Rough figures, taken from calculations and perturbed at random.

In this work, the energy at the substitutional site in the third Si atomic layer relative to the main interface site for substitutional N on the Si site at the GaP/Si(001) interface (1.69×10¹⁴ atoms/cm²) (remark: another sort of site lies lower) at the approximate DFT (r2SCAN) level is about 0.6 eV.
Within the approximate hybrid DFT (HSE06) approximation, the association energy (energy released on pairing) for Fermi energy at mid-gap for the complex formed by Nb incorporated on the Mo sublattice and P incorporated on the S sublattice in molybdenite (MoS₂) (P6₃/mmc) takes the value about -1.31 eV.
Entry for the complex formed by Zr incorporated on the Hf sublattice and a vacant O site in HfO₂ (Pca2₁): approximate hybrid DFT (HSE06) (+2/+1) CTL above the VBM = 3.51 eV.
Based on approximate hybrid DFT (HSE06), the association energy (energy released on pairing) for Fermi energy at mid-gap for the complex formed by N incorporated on the C sublattice and a vacant C site in zincblende SiC is estimated at about -1.38 eV.
For the migration barrier along [0 1 0] for P hopping between interstitial positions in Al₂O₃ (C2/m, θ-phase, singly negative) (remark: The lowest form's or the saddle's largest moves, in the smaller cell and then in HSE06, add up to over 0.8 Å, so HSE06's value is less sure), the approximate hybrid DFT (HSE06) value is 0.39 eV.
For the 3D migration energy E_m (upper bound) of Ge hopping between interstitial positions in GaInAs₂ (P4̄m2, ordered zinc-blende, doubly positive), approximate DFT (r2SCAN) yields about 1.5 eV.
The entry for the complex formed by F incorporated on the O sublattice and N incorporated on the O sublattice in alpha-quartz GeO₂ (remark: F_O–N_O(+1) has rearranged away from the named sites) records the approximate hybrid DFT (HSE06) metastable (+2/+1) CTL below the CBM as about 5.2 eV.
Modelling N on O's site next to interstitial Cu in alpha-Al2O3 (R-3c) with approximate hybrid DFT (HSE06), one finds that the association energy (energy released on pairing) for (N_{O}–Cuᵢ) (q = 0) formed from N_{O} (q = -1) + Cuᵢ (q = +1) is about 1.4 eV.
With approximate r2SCAN+rVV10 with HSE06 band edges, the hole barrier from ZrSe₂ into MoSeS for molybdenum sulfide selenide/zirconium diselenide bilayer (remark: this method failed a lab check: barrier for holes) is 0.90 eV.
Our approximate DFT (r2SCAN) estimate of the ΔE for solute transfer (bulk GaAs → bulk AlAs) for C_As at the AlAs/GaAs(001) interface (1.56×10¹⁴ atoms/cm²) is about -0.29 eV.
The approximate HSE06 + spin-orbit coupling electron barrier from Al₀.₆₂₅Ga₀.₃₇₅As into In₀.₅Al₀.₅P for the AlGaAs (Al content 62.5%)/InAlP (In content 50%) interface (substrate: GaAs(001)) is -0.1 eV.
Next is F on O's site next to Ge on Ga's site in beta-Ga2O3 (C2/m), where approximate hybrid DFT (HSE06) puts the association energy (energy released on pairing) for neutral pair from neutral constituents at -0.3 eV.
Within the approximate hybrid DFT (HSE06) approximation, the partition energy ΔE_part (GaP − Si) for the GaP/Si(001) interface containing F interstitials (1.69×10¹⁴ atoms/cm²) takes the value 0.38 eV.
What does approximate r2SCAN (Ansatz, on VASP's structure) give for the change in electron barrier height (ΔΦ_B,n) of the Se_Si point defect in layer 2 of Si₀.₅Ge₀.₅/a-Ti₀.₆₂(Si,Ge)0.38 interface sample 2 (site 3, coordination environment: 1 Ti, 2 Ge, 2 Si)? -0.10 eV.
